# ML estimates for known or invented materials (not first-principles results)

With ML-r2SCAN meta-GGA, we obtain for SnCaO<sub>2</sub> (No. 14) a predicted change in the smallest direct energy gap per unit volumetric strain of 2.9 eV. Calculations on Sn<sub>3</sub>Ca<sub>4</sub>O<sub>10</sub> (No. 64) with ML-r2SCAN meta-GGA yield a predicted change in the smallest direct energy gap per unit volumetric strain of -8.9 eV. Calculations on CdBeGe<sub>2</sub>N<sub>4</sub> (No. 11) with ML-r2SCAN meta-GGA yield a predicted change in the smallest direct energy gap per unit volumetric strain of -5.1 eV. Calculations on AlInCO (No. 186) with ML-r2SCAN meta-GGA yield a predicted change in the smallest direct energy gap per unit volumetric strain of -5.9 eV. Calculations on cubic samarium oxide with ML-r2SCAN meta-GGA (remark: 4f levels left out) yield a predicted change in the smallest direct energy gap per unit volumetric strain of -3.4 eV. With ML-r2SCAN+U, we obtain for CrMgO<sub>3</sub> (No. 148) a predicted change in the smallest direct energy gap per unit volumetric strain of 0.4 eV. With ML-r2SCAN meta-GGA, we obtain for Ta<sub>6</sub>CaO<sub>16</sub> (No. 6) a predicted change in the smallest direct energy gap per unit volumetric strain of -3.9 eV. With ML-r2SCAN meta-GGA, we obtain for RbH3P2Mg6 (P-1) a predicted change in the smallest direct energy gap per unit volumetric strain of -1.1 eV. With ML-r2SCAN meta-GGA, we obtain for Mo<sub>2</sub>CuLaO<sub>8</sub> (No. 147) a predicted change in the smallest direct energy gap per unit volumetric strain of 0.7 eV. Calculations on Na<sub>2</sub>KPO<sub>4</sub> (No. 14) with ML-r2SCAN meta-GGA yield a predicted change in the smallest direct energy gap per unit volumetric strain of -5.9 eV. With ML-r2SCAN meta-GGA, we obtain for Ir<sub>2</sub>ZrSr<sub>7</sub>O<sub>12</sub> (No. 155) a predicted change in the smallest direct energy gap per unit volumetric strain of -1.8 eV. Calculations on BaTeF<sub>6</sub> (No. 8) with ML-r2SCAN+rVV10 yield a predicted change in the smallest direct energy gap per unit volumetric strain of 0.2 eV. Calculations on Mg<sub>2</sub>SrS<sub>3</sub> (No. 71) with ML-r2SCAN meta-GGA yield a predicted change in the smallest direct energy gap per unit volumetric strain of 1.1 eV. Calculations on PdZn<sub>2</sub>O<sub>4</sub> (No. 95) with ML-r2SCAN meta-GGA yield a predicted change in the smallest direct energy gap per unit volumetric strain of -1.6 eV. Calculations on barium gallate (No. 182) with ML-r2SCAN+U yield a predicted change in the smallest direct energy gap per unit volumetric strain of -2.6 eV. Calculations on CsBaSbS3 (P4/mmm) with ML-r2SCAN+rVV10 yield a predicted change in the smallest direct energy gap per unit volumetric strain of 1.3 eV. Calculations on ZnV<sub>7</sub>TiO<sub>9</sub>F<sub>15</sub> (No. 15) with ML-r2SCAN+U yield a predicted change in the smallest direct energy gap per unit volumetric strain of 0.6 eV. Calculations on Sr4Ti3O10 (I-42d) with ML-r2SCAN meta-GGA yield a predicted change in the smallest direct energy gap per unit volumetric strain of -1.1 eV. With ML-r2SCAN+rVV10, we obtain for C<sub>16</sub>H<sub>12</sub>FeN<sub>8</sub> (No. 2) a predicted change in the smallest direct energy gap per unit volumetric strain of 0.0 eV. Calculations on Bi<sub>4</sub>Mn<sub>3</sub>Gd<sub>2</sub>Se<sub>12</sub> (No. 2) with ML-r2SCAN meta-GGA yield a predicted change in the smallest direct energy gap per unit volumetric strain of 1.9 eV. Calculations on La<sub>3</sub>PO<sub>3</sub> (No. 12) with ML-r2SCAN meta-GGA yield a predicted change in the smallest direct energy gap per unit volumetric strain of -0.2 eV. With ML-r2SCAN meta-GGA, we obtain for Gd<sub>2</sub>S<sub>4</sub>O<sub>15</sub> (No. 14) a predicted change in the smallest direct energy gap per unit volumetric strain of -4.8 eV. Calculations on SrGeRuO<sub>5</sub> (No. 15) with ML-r2SCAN meta-GGA yield a predicted change in the smallest direct energy gap per unit volumetric strain of -0.2 eV. With ML-r2SCAN+U, we obtain for GaTlCuF<sub>6</sub> (No. 163) a predicted change in the smallest direct energy gap per unit volumetric strain of 2.3 eV.